Crystal & Symmetry & Case & Functional & Remark & Result \\
\hline
ordered CuIn$_{0.5}$Al$_{0.5}$S$_2$ & I$\bar{4}$2m & interstitial H atom (H$_{\mathrm{i}}$), growth conditions most conducive to defect formation & ML-r2SCAN with HSE06 band edges & further charges may be stable & defect formation energy ΔH$_D$,q (q = -1, E$_F$ = E$_V$) 3.23 eV \\
Mg$_2$MnSi$_2$O$_7$ & P$\bar{4}$2$_1$m & - & ML-r2SCAN+U & - & speed of longitudinal sound waves 7.37 km/s \\
Y4Ru5F & C2/m & - & ML-r2SCAN meta-GGA & - & CIELAB lightness L* 80.2 \\
Y$_{12}$Ge$_5$S$_{28}$ & P1 & - & ML-r2SCAN meta-GGA & - & energy separation between the two highest valence bands 0.008 eV \\
francium mercury fluoride (FrHgF$_3$) & Pm$\bar{3}$m & - & ML-r2SCAN meta-GGA & - & density of states effective mass of holes 4.9 m_0 \\
hexagonal LaCu$_2$(10$\bar{1}$0) on cubic LaCd(100) & - & - & ML-r2SCAN+rVV10 & - & shortest interatomic distance across the interface 2.63 Å \\
LaMnSn2 & I41/amd & - & ML-r2SCAN meta-GGA & - & imaginary part of the interband dielectric function at 2 eV 19.8 \\
MgRh4Sn3 & I4/mmm & - & ML-r2SCAN meta-GGA & - & DOS at the Fermi level 0.429 per eV per atom \\
actinium aluminum germanide (AcAl$_3$Ge) & I4mm & - & ML-r2SCAN meta-GGA & - & modulus of elasticity 71 GPa \\
holmium scandium tin carbide (Ho$_3$ScSn$_2$C) & Immm & - & ML-r2SCAN meta-GGA & - & ħω_p (max) 1.25 eV \\
PbTe$_2$O$_7$ & P$\bar{6}$m2 & - & ML-r2SCAN+U & - & volume per atom 14.3 Å³ per atom \\
MgMn$_2$(As$_2$O$_7$)$_2$ & P1 & - & ML-r2SCAN+U & - & speed of longitudinal sound waves 5.26 km/s \\